Machine-learning estimates

According to ML-r2SCAN+rVV10 with HSE06 band edges, an Os(0001) coating on Nb$_2$O$_5$(111) has a barrier height Φ$_{Bn}$ of 0.8 eV. According to ML-r2SCAN+rVV10, Sr–Ge–Se glass (52 at.% Sr, 22 at.% Ge and 26 at.% Se) (remark: a learned potential made the glass) has a volumetric mass density of 4.3 g cm⁻³. According to ML-r2SCAN+rVV10, the (110) surface of LiGaTe2 [I4/mcm] (from the bulk band edges) has an E$_{vac}$ − E$_{VBM}$ of 4.5 eV. At the ML-r2SCAN+rVV10 with HSE06 band edges level, CsCl-type YAg(100) deposited on cubic PbSe(110) (remark: this method failed a lab check) shows a barrier height Φ$_{Bn}$ of -0.1 eV.